Machine-learning estimates, not calculations

Pt on C's site next to vanadium (V, which isn't a vacancy) on Si's site in 4H-SiC (P63mc) was studied in estimated HSE06, where its binding energy (energy cost of separating the pair) for (Pt_C–vanadium_Si)^+ formed from Pt_C^+ + vanadium_Si^0 equals 1.71 eV.
Within surrogate r2SCAN, the Ru_Si-V_Si pair with charge +1 in silicon is found to have a rate-limiting migration barrier of 1.7 eV.
Within ML-r2SCAN, W atom at an interstitial site, q = +3 in ZrO2 (tetragonal) is found to have a migration barrier of 2.39 eV.
Within ML-HSE06, mobile interstitial Pt in charge state 0 in SnO2 (rutile) is found to have a migration barrier of 0.8 eV.
Interstitial chlorine beside zinc substituting for gallium in zinc-blende GaAs (F-43m) was studied in surrogate HSE06, where its binding energy evaluated at mid-gap equals 0.62 eV.
Re on Al's site next to a vacancy of Al in α-Al2O3 was studied in ML-predicted HSE06 (remark: shallow levels aren't counted), where its transition level below conduction band (+1/0) equals 6.52 eV.
Within ML-HSE06, a nearest-neighbor pair of an extra, interstitial In atom and Be substituting for In in bixbyite In2O3 is found to have a binding energy for E_F pinned at the conduction band's bottom of 3.02 eV.
Within estimated HSE06, the F_N-Cr_i pair in wurtzite GaN (P63mc) (remark: shallow levels aren't counted) is found to have a +4/+3 level, VBM-referenced of 0.77 eV.
Within ML-estimated HSE06, B on Si's site next to C on Si's site in β-Si3N4 (remark: shallow levels aren't counted) is found to have a +1/0 ionization level above the VBM of 0.42 eV.
A defect pair of interstitial vanadium and In replacing Hf in monoclinic hafnium oxide was studied in ML-estimated HSE06 hybrid DFT (remark: shallow levels aren't counted), where its E(-1/-2) - E_VBM equals 5.06 eV.
Within surrogate HSE06, interstitial K next to C at an interstitial site in zinc-blende GaP (F-43m) is found to have a binding energy (positive if they attract) (C_i(-2) + K_i(+1) → C_i–K_i(-1)) of 1.37 eV.
The H_i defect and a single Ti atom replacing Si on neighbouring sites in orthorhombic Si2N2O was studied in surrogate HSE06 (remark: shallow levels aren't counted), where its energy of the -2/-3 transition above the valence band top equals 6.52 eV.
A nearest-neighbor pair of a Fe_i interstitial and an extra, interstitial Co atom in diamond was studied in estimated HSE06, where its binding energy evaluated at the conduction band's bottom equals 1.8 eV.
Mobile interstitial Cr carrying total charge +1 in α-quartz SiO2 was studied in ML-predicted r2SCAN, where its energy barrier for diffusion (excluding formation) equals 0.44 eV.
Within estimated HSE06, Hf on the Al sublattice immediately neighbouring the K interstitial in 2H-AlN (remark: shallow levels aren't counted) is found to have a +2/+1 thermodynamic level (from VBM) of 4.15 eV.
A B_Hf substitution next to a missing zirconium atom in HfZrO4 (Pc) (an ordered alloy) was studied in estimated HSE06, where its association energy for B_Hf(-1) + v_Zr(-4) → B_Hf–v_Zr(-5) equals 0.31 eV.